Surrogate-model predictions

trigonal MgO2H2(0001) on cubic KMgF3(100) | ML-r2SCAN+rVV10 | interface separation energy 0.4 J/m^2